| crystal | space group | functional | remark | result |
|---|---|---|---|---|
| indium monoselenide monolayer in contact with tantalum diselenide | - | ML-r2SCAN+rVV10 with HSE06 band edges | this method failed a lab check | electron Schottky barrier 1.41 eV |
| Si₁₋ₓGeₓ (x = 0.1875)/Cd₀.₁₂₅Mg₀.₈₇₅S₀.₃₁₂₅Se₀.₆₈₇₅ heterojunction, coherently strained to (001)-oriented ZnSe | - | ML-HSE06 + SOC | this method failed a lab check | valence-band offset (first layer minus the second layer) 1.71 eV |
| Th4Al3 | I-43d | ML-r2SCAN+rVV10 | - | predicted Eg 0.00 eV |
| cubic magnesium oxide (100)/tetragonal copper indium diselenide (110) | - | ML-r2SCAN+rVV10 with HSE06 band edges | - | valence-band offset (film minus the substrate) -1.66 eV |